Estimated by a model fitted to DFT

* D03 Fe3Al(100)/monoclinic Pt3Si(11-1) junction: ML-predicted r²SCAN+rVV10 ideal work of separation 4.29 J/m2
* hexagonal LaCu2(10-11)/orthorhombic RuGa2(111) junction: ML-predicted r²SCAN+rVV10 (remark: this method failed a lab check: work of separation) ideal work of separation 2.53 J/m2
* I-42m Cu2ZnSiTe4(110) on I-42d CuGaTe2(110): ML-predicted r²SCAN+rVV10 ideal work of separation 0.66 J/m2
* Im-3m Cs(110) on Pnnm PtGe2(101): ML-predicted r²SCAN+rVV10 ideal work of separation 1 J/m2
* B2 ErMg(111)/orthorhombic YAlO3(110) junction: ML-predicted r²SCAN+rVV10 (remark: this method failed a lab check: work of separation) ideal work of separation 2.23 J/m2
* bcc V(110)/cubic Rb2PtCl6(110) junction: ML-predicted r²SCAN+rVV10 (remark: this method failed a lab check: work of separation) ideal work of separation 2.06 J/m2
* cubic BaF2(110)/zinc-blende AlSb(110) junction: ML-predicted r²SCAN+rVV10 ideal work of separation 0.95 J/m2
* orthorhombic Y4C5(110)/hexagonal Be(10-10) junction: ML-predicted r²SCAN+rVV10 ideal work of separation 2.32 J/m2
* Pmmn TaNi3(001) on P41212 TeO2(101): ML-predicted r²SCAN+rVV10 (remark: this method failed a lab check: work of separation) ideal work of separation 1.75 J/m2
* R-3m PtCoO2(01-12) on Fd-3m LuRh2(111): ML-predicted r²SCAN+rVV10 ideal work of separation 3.31 J/m2
* fcc Ag(111)/cubic MgAl2O4(111) junction: ML-predicted r²SCAN+rVV10 (remark: this method failed a lab check: work of separation) ideal work of separation 1.68 J/m2
* P63/mmc Co(0001) on I4/mcm TiSb2(101): ML-predicted r²SCAN+rVV10 ideal work of separation 2.87 J/m2
* Pmn21 Cu2HgSiS4(010) on F-43m CdSe(110): ML-predicted r²SCAN+rVV10 ideal work of separation 0.51 J/m2
* C49 ZrSi2(010)/cubic Ba3SnO(100) junction: ML-predicted r²SCAN+rVV10 ideal work of separation 2.06 J/m2
* Pm-3n V3Sb(110) on P213 PdGa(110): ML-predicted r²SCAN+rVV10 ideal work of separation 4.91 J/m2
* tetragonal WSi2(001)/tetragonal Sr4As2O(001) junction: ML-predicted r²SCAN+rVV10 (remark: this method failed a lab check: work of separation) ideal work of separation 1.19 J/m2